# Properties predicted by machine learning for real and hypothetical materials (not first-principles results)

V4Sc2Mg30Ra2O41 (space group Ima2), vacancy-mediated radium self-diffusion, ion charge: 2, path: the easiest / ML-HSE06 on a learned potential's paths / migration energy: 2.78 eV
amorphous 35.7Bi2O3-45TeO2-19.4Ta2O5 (mol%) / ML-r²SCAN+rVV10 (remark: a learned potential made the glass) / elastic modulus (E): 52.7 GPa
MnFr4Cl6 (space group I4/mmm), (101) facet, from the bulk band edges / ML-r²SCAN+U+rVV10 / ionization potential: 5.51 eV
YBO3 (space group C2/c), (010) surface / ML-r²SCAN / ionization potential: 6.41 eV
Ir4YBaAs4 (space group Cmmm), (010) facet / ML-r²SCAN / E_ads(C) from r2SCAN: 3.54 eV
BaHf0.75Ti0.25O3/PbZrO3 interface, pseudomorphic on SrTiO3(001) / an ML model of a dielectric-dependent hybrid + SOC (remark: this method failed a lab check) / Ev(BaHf0.75Ti0.25O3) - Ev(PbZrO3): -1.08 eV
TlCa2Rb3I8 (space group Pmmm) / ML-r²SCAN+rVV10 / electron effective mass: 0.80 m₀
C5H4BaN2O5 (space group P-1) / an ML model of an optimally tuned hybrid with spin-orbit coupling / estimated VBM–CBM gap: 6.54 eV
P4/nmm SrTiN2(001) on F-43m InP(100), fit 2 / ML-r²SCAN+rVV10 with HSE06 band edges / Ev(SrTiN2) - Ev(InP): -0.15 eV
InCo2Sc2 (space group Cmmm), (201) facet / ML-r²SCAN / workfunction: 3.91 eV
Au4Nd3YBa (space group Pmmn), (001) facet / ML-r²SCAN / γ_surf: 0.43 J/m2
PtMnHf2 (space group Fm-3m) / ML-GGA-PBEsol / shear modulus: 68 GPa
Ba3CaGeN4 (space group P212121) / ML-r²SCAN (remark: without LO-TO splitting) / highest optical phonon frequency at Γ: 630 cm⁻¹
SrCa3Te6 (space group P-1), Sr vacancy / ML-r²SCAN+rVV10 with HSE06 band edges (remark: further charges may be stable) / (−/0) defect level above the top of the valence band: 0.32 eV
In4Cu3SbSe6 (space group Ama2) / ML-PBEsol + SOC / ρ(300 K): 77 μΩ-cm
amorphous 83.2GeO2-8.1Sc2O3-8.6MgO (mol%) / ML-r²SCAN (remark: a learned potential made the glass) / energy of formation per atom: -2.33 eV atom⁻¹